Estimates, from a fitted model

# ML-estimated room-temperature thermal conductivity [W/(m K)]; ML-estimated bulk modulus K [GPa]; ML-estimated heat of formation [eV/at.]; ML-estimated modulus of rigidity [GPa]
Gd2MgSi2, 6.3, 77, -0.74, 58
Tb$_2$Se$_3$, 1.4, 75, -2.11, 34.3
KTbSi$_2$O$_6$, 2.3, 70, -3.29, 40.2
Rb3Bi3AsCl3F14, 0.53, 21.5, -2.35, 11.2
CeSbTe$_2$O, 0.73, 49.4, -1.55, 21.3
GaB3O6, 7.8, 106, -2.58, 72
KIn5S8, 1.7, 49.1, -0.87, 20.2
MgTmSb, 14, 59, -0.76, 38.5
GeC, 536, 198, 0.12, 164
Ca$_3$Si$_2$N$_4$, 6.2, 113, -1.38, 72
BiAgLiBrCl$_4$, 0.30, 26.3, -1.12, 9.1
Ti3Bi2Ni3O12, 1.8, 130, -2.17, 63
WSrS$_3$, 1.6, 60, -1.40, 28.7
NbMnSe$_3$, 2.8, 54, -0.94, 29.5
Mn9Ge4, 5.3, 82, -0.17, 52
SSe$_2$, 1.7, 13.5, 0.00, 9.1
Zr$_5$P$_2$Pd$_2$, 6.7, 148, -1.12, 69
Tm0.9Ca4.1Ge4 (Pnma), 2.5, 54, -0.75, 35.5
K$_6$Si$_2$S$_3$O$_{16}$, 1.4, 38.0, -2.30, 20.4
Sr$_4$P$_2$Te, 1.2, 40.8, -1.43, 25.6
KNd2Ag3Te5, 0.61, 36.8, -1.02, 17.7
Zn$_{1.685}$In$_{2.21}$S$_{4.5}$Te$_{0.5}$, 2.4, 48.5, -0.81, 21.0
Al$_5$Sm$_3$O$_{12}$, 8, 181, -3.65, 106
Te2AgMo, 1.1, 52, -0.21, 22.1